Estimated by a model fitted to DFT

[ML-estimated HSE06] 3C-silicon carbide (space group F4̄3m, #216), Coᵢ diffusion, q=+1: migration barrier = 2.81 eV
[ML-predicted HSE06] baddeleyite-type hafnium oxide, sulfur-on-oxygen substitution paired with a sodium-on-hafnium substitution: pairing energy ((Na_Hf-S_O) (q = +1) from Na_Hf (q = -1) + S_O (q = +2), positive = bound) = 4.21 eV
[surrogate HSE06] wurtzite GaN (space group P63mc), In on Ga's site next to Nb on Ga's site (remark: shallow levels aren't counted): (2+/+) charge transition level above the VBM = 2.09 eV